Surrogate-model predictions

AlF$_{3}$(01-12)/TeO$_{3}$(01-12) by surrogate r2SCAN+rVV10 => work of separation (WoS) 2.46 J/m²
MgCu$_{2}$(100)/Ge$_{4}$As$_{2}$Te$_{7}$(0001) by surrogate r2SCAN+rVV10 (remark: this method failed a lab check: work of separation) => work of separation (WoS) 1.17 J/m²
cubic K₂PtCl₆ (111) with a tetragonal Zr₃GeO₈ (001) overlayer by surrogate r2SCAN+rVV10 => work of separation (WoS) 0.33 J/m²
LiC(101)/HfSe$_{3}$(001) by surrogate r2SCAN+rVV10 => work of separation (WoS) 0.37 J/m²
interface between Al(111) and rock salt-type KCl(110) by surrogate r2SCAN+rVV10 (remark: this method failed a lab check: a work of adhesion's change between two substrates) => interfacial cleavage energy 0.37 J/m²
CaAg(001)/SiB$_{3}$(110) by surrogate r2SCAN+rVV10 (remark: this method failed a lab check: work of separation) => work of separation (WoS) 2.28 J/m²
Ni(001) on V-ended V3Si(111) (A15 structure) by surrogate r2SCAN+rVV10 (remark: this method has passed no lab check, and failed one on pairs that react) => interfacial cleavage energy 4.77 J/m²
LuMg(110)/TiAl$_{3}$(112) by surrogate r2SCAN+rVV10 => work of separation (WoS) 2.7 J/m²